Crystal; Space group; Theory; High-frequency relative permittivity
Cr₃In₇Cu₅O₂₅; P1; ML-hybrid DFT (HSE06); 5.68
Cs6K3YBi2H12F6; P21; ML-r²SCAN and HSE06; 2.72
Ni₂ScGeO₆; P1; ML-PBEsol+U; 7.31
Ca2FeGaO6; P21/c; ML-hybrid DFT (HSE06); 6.40
SrCuGaF₆; C2; ML-DFT (r2SCAN); 2.31
KAu3S2; P-3m1; ML-r²SCAN and r²SCAN+rVV10; 6.26
potassium hexachlorostannate; Fm3̄m; ML-r²SCAN and r²SCAN+rVV10; 2.81
SrHf(PO₄)₂; C2/m; ML-hybrid DFT (HSE06); 2.72